Task: estimate the ML-r2SCAN result for Sn2NiZr8 in C2/m.
Answer: degree of transport spin polarisation 3 %

Q: What does ML-r2SCAN give for Ni6Cu45In9Zn12Sc in Cmmm?
A: The degree of transport spin polarisation is 21 %.

Task: estimate the ML-r2SCAN result for Y12Cu6Pd in Im-3.
Answer: degree of transport spin polarisation -6 %

Q: What does ML-r2SCAN give for Mg3ScGa6Co4Pt in P4/nmm?
A: The degree of transport spin polarisation is 19 %.

Task: estimate the ML-r2SCAN result for ZnAl2Co in Pmmm.
Answer: degree of transport spin polarisation 38 %

Task: estimate the ML-r2SCAN result for Th3CrC3 in Cmcm.
Answer: degree of transport spin polarisation 4 %

Q: What does ML-r2SCAN give for PdVNiHf in Pmmm?
A: The degree of transport spin polarisation is -9 %.

Q: What does ML-r2SCAN give for CrNiAg2 in I-4m2?
A: The degree of transport spin polarisation is 16 %.

Q: What does ML-r2SCAN give for Ir3Co3Si2 in R3m?
A: The degree of transport spin polarisation is 64 %.

Q: What does ML-r2SCAN give for NiCrHf2 in P4/mmm?
A: The degree of transport spin polarisation is -6 %.

Task: estimate the ML-r2SCAN+rVV10 result for Bi2AgNi in P-3m1.
Answer: degree of transport spin polarisation 19 %

Task: estimate the ML-r2SCAN result for In3AuMn4 in P4/mmm.
Answer: degree of transport spin polarisation 34 %

Task: estimate the ML-r2SCAN result for Au2CuGa2Ti5 in P2/c.
Answer: degree of transport spin polarisation -2 %

Task: estimate the ML-r2SCAN result for Fe9Hf2Ho in R-3m (remark: 4f moments left out).
Answer: degree of transport spin polarisation 34 %

Q: What does ML-r2SCAN give for Pt3Pd24Fe3V8Li3 in R3m?
A: The degree of transport spin polarisation is 8 %.

Q: What does ML-r2SCAN give for Al2Pd3Fe in P4/mmm?
A: The degree of transport spin polarisation is 36 %.

Q: What does ML-r2SCAN give for Pt8Pd3Co9Zn10Hf12 in I4/mmm?
A: The degree of transport spin polarisation is 12 %.

Q: What does ML-r2SCAN give for Ir12TbB6 in R-3m (remark: 4f moments left out)?
A: The degree of transport spin polarisation is 10 %.

Task: estimate the ML-r2SCAN result for Fe17Sc2C3 in R-3m.
Answer: degree of transport spin polarisation 51 %

Task: estimate the ML-r2SCAN result for Pt3CuNb2 in P4/mmm.
Answer: degree of transport spin polarisation 3 %

Task: estimate the ML-r2SCAN result for La14CrNb in P4/mmm.
Answer: degree of transport spin polarisation 0 %

Task: estimate the ML-r2SCAN result for TiPt12Mn3 in P4/mmm.
Answer: degree of transport spin polarisation 11 %

Q: What does ML-r2SCAN give for NiDy6N2 in Fmm2 (remark: 4f moments left out)?
A: The degree of transport spin polarisation is 4 %.

Task: estimate the ML-r2SCAN+rVV10 result for Rb18Mn2Nb3Bi4P12 in P4mm.
Answer: degree of transport spin polarisation 54 %